Machine-learning estimates for known or invented materials:

We ran ML-r2SCAN with HSE06 band edges on a vacancy on the Ag sublattice in AgHg2InS4 in I-42m, No. 121 (remark: further charges may be stable) and found that its transition level above valence band (0/-1) is 0.04 eV.

We ran ML-PBE0 on B on Mg's site in MgO in Fm-3m (remark: further charges may be stable) and found that its transition level above valence band (0/-1) is 6.84 eV.

We ran ML-r2SCAN with HSE06 band edges on interstitial Nb in LiNb3O8 (lithium triniobate) in P21/c, No. 14 (remark: further charges may be stable) and found that its transition level above valence band (0/-1) is 4.13 eV.

We ran ML-r2SCAN+rVV10 with HSE06 band edges on a La dopant on a Ba site in Ba3P2Se8 in P21/c, No. 14 (remark: further charges may be stable) and found that its transition level above valence band (0/-1) is 1.72 eV.

We ran ML-r2SCAN with HSE06 band edges on a Se dopant on an O site in Li2HP3O9 in P1, No. 1 (remark: further charges may be stable) and found that its transition level above valence band (0/-1) is 5.80 eV.

When a vacancy on the F sublattice in AgPdF4 in P-1, No. 2 is calculated with ML-DFT-HSE06 (remark: further charges may be stable), the transition level above valence band (0/-1) is 1.55 eV.

We ran ML-r2SCAN+rVV10 with HSE06 band edges on a N dopant on an O site in Mg2Cd2Se3O in Pmn21, No. 31 (remark: further charges may be stable) and found that its transition level above valence band (0/-1) is 0.94 eV.

When a Si dopant on a Ra site in Ra2HfS4 in I4/mmm, No. 139 is calculated with ML-DFT-HSE06 (remark: further charges may be stable), the transition level above valence band (0/-1) is 1.97 eV.